# A fitted model's guesses for real and hypothetical materials

According to ML-r2SCAN+rVV10 with HSE06 band edges, Mo (110)/single-layer BiOCl (remark: this method failed a lab check) has an n-type Schottky barrier of -0.43 eV.
At the ML-r2SCAN+rVV10 with HSE06 band edges level, monolayer SnS on Td-MoTe2 (remark: this method failed a lab check) shows an n-type Schottky barrier of 1.62 eV.
At the ML-r2SCAN+rVV10 with HSE06 band edges level, Ta2Se/single-layer α-In2Se3 (octahedral In down) (remark: this method failed a lab check) shows an n-type Schottky barrier of -0.44 eV.
At the ML-r2SCAN+rVV10 with HSE06 band edges level, ZrTe2/single-layer WS2 (remark: this method failed a lab check) shows an n-type Schottky barrier of 1.19 eV.
According to ML-r2SCAN+rVV10 with HSE06 band edges, monolayer phosphorene on Ti(11-20) (remark: this method failed a lab check) has an n-type Schottky barrier of 1.13 eV.
According to ML-r2SCAN+rVV10 with HSE06 band edges, Nb (110)/single-layer HfS2 (remark: this method failed a lab check) has an n-type Schottky barrier of 0.44 eV.
At the ML-r2SCAN+rVV10 with HSE06 band edges level, monolayer GaTe on Re(0001) (remark: this method failed a lab check) shows an n-type Schottky barrier of 0.56 eV.
At the ML-r2SCAN+rVV10 with HSE06 band edges level, Au (100)/single-layer ZrS3 (remark: this method failed a lab check) shows an n-type Schottky barrier of 0.17 eV.
At the ML-r2SCAN+rVV10 with HSE06 band edges level, monolayer PtTe2 on NbS2 (remark: this method failed a lab check) shows an n-type Schottky barrier of 1.03 eV.
According to ML-r2SCAN+rVV10 with HSE06 band edges, HfSiS/single-layer MoSSe (S side down) (remark: this method failed a lab check) has an n-type Schottky barrier of 0.48 eV.
At the ML-r2SCAN+rVV10 with HSE06 band edges level, Ca2N/single-layer MoSi2N4 (remark: this method failed a lab check) shows an n-type Schottky barrier of -0.19 eV.
According to ML-r2SCAN+rVV10 with HSE06 band edges, Al (110)/single-layer WSSe (S side down) (remark: this method failed a lab check) has an n-type Schottky barrier of 0.31 eV.
According to ML-r2SCAN+rVV10 with HSE06 band edges, monolayer PtS2 on PdBi2 (remark: this method failed a lab check) has an n-type Schottky barrier of 0.61 eV.
At the ML-r2SCAN+rVV10 with HSE06 band edges level, Sb (01-12)/single-layer α-In2Se3 (octahedral In down) (remark: this method failed a lab check) shows an n-type Schottky barrier of -0.41 eV.
According to ML-r2SCAN+rVV10 with HSE06 band edges, Pb (111)/single-layer SnS (remark: this method failed a lab check) has an n-type Schottky barrier of 0.77 eV.
According to ML-r2SCAN+rVV10 with HSE06 band edges, Ni (111)/single-layer GeSe (remark: this method failed a lab check) has an n-type Schottky barrier of 0.88 eV.
At the ML-r2SCAN+rVV10 with HSE06 band edges level, NiSi2 (111)/single-layer antimonene (remark: this method failed a lab check) shows an n-type Schottky barrier of 0.89 eV.
At the ML-r2SCAN+rVV10 with HSE06 band edges level, monolayer GeSe on W(110) (remark: this method failed a lab check) shows an n-type Schottky barrier of 0.96 eV.
At the ML-r2SCAN+rVV10 with HSE06 band edges level, Sn (101)/single-layer PdS2 (remark: this method failed a lab check) shows an n-type Schottky barrier of 0.49 eV.
According to ML-r2SCAN+rVV10 with HSE06 band edges, monolayer SnS2 on TiN(110) (remark: this method failed a lab check) has an n-type Schottky barrier of 0.42 eV.
At the ML-r2SCAN+rVV10 with HSE06 band edges level, monolayer PtS2 on Sb(0001) (remark: this method failed a lab check) shows an n-type Schottky barrier of 0.45 eV.
At the ML-r2SCAN+rVV10 with HSE06 band edges level, Ca2N/single-layer GaSe (remark: this method failed a lab check) shows an n-type Schottky barrier of 0.59 eV.
According to ML-r2SCAN+rVV10 with HSE06 band edges, monolayer HfSe2 on VS2 (remark: this method failed a lab check) has an n-type Schottky barrier of 0.77 eV.
According to ML-r2SCAN+rVV10 with HSE06 band edges, ZrSiS/single-layer Bi2Te3 (remark: this method failed a lab check) has an n-type Schottky barrier of -0.26 eV.